## Cu5Au3Te (Cmcm)
ML-DFT-r2SCAN results
plasma frequency: 4.67 eV

## H2MgO4Sn (P21/c, #14)
ML-DD-r2SCANH with spin-orbit coupling results
estimated band gap: 6.55 eV

## amorphous Hf71Ta14La9Si6 oxide
ML-r2SCAN+rVV10 results
remark: a learned potential made the glass
Young's modulus: 128 GPa

## melt-quenched amorphous 78SiO2·14SrO·8TiO2
ML-DFT-r2SCAN results
remark: a learned potential made the glass
formation energy: -3.00 eV/atom

## ordered Hg0.4Cd0.6Se (P3121, #152)
ML-DFT-HSE06 results
electronic permittivity: 7.37

## CuSn(PO4)2 (P31)
ML-r2SCAN+U results
hole mass: 13.7 m_e

## Cl4CsSb(0 1 0) surface (C2/m, #12), from the bulk band edges
ML-DFT-HSE06 results
ionization energy: 6.81 eV

## LaCu2 contact to Si(100), with Bi segregation
ML-DFT-r2SCAN results
interface energy: -0.33 J/m²

## amorphous N72Ge17Ti11 oxide
ML-DFT-r2SCAN results
remark: a learned potential made the glass
static dielectric constant: 7.9

## SrHfO3/SrSnO3 interface grown on Ba0.5Pb0.5Hf0.5Ti0.5O3(001)
an ML model of a dielectric-dependent hybrid+SOC results
remark: this method failed a lab check
hole barrier from the first layer into the second: 0.18 eV

## CaCr2HfO6(10-11) surface (R3, #146), from the bulk band edges
ML-r2SCAN+U results
ionization energy: 5.13 eV

## R-3 NaBiO3(0001) on I-42d CuInSe2(110)
ML-r2SCAN+rVV10 results
remark: this method failed a lab check
work of separation: 0.49 J/m²

## In0.0625Ga0.9375As0.8125P0.1875/Al0.1875Ga0.8125As0.75P0.25 interface grown on AlAs0.9375P0.0625(110)
ML-HSE06+SOC results
remark: this method failed a lab check
hole barrier from the first layer into the second: 0.13 eV

## HfNi2O4 (I41/amd, #141), neutral O-site vacancy (VO), μ_O at the O-rich limit
ML-r2SCAN+U+rVV10 results
formation energy: 5.38 eV

## ordered CaGa2.5Al1.5 (P-4m2, #115)
ML-DFT-r2SCAN results
estimated band gap: 0.00 eV

## InAs0.125P0.875/In0.4375Al0.5625As interface grown on In0.25Al0.75As(001)
ML-HSE06+SOC results
remark: this method failed a lab check
hole barrier from the first layer into the second: -0.04 eV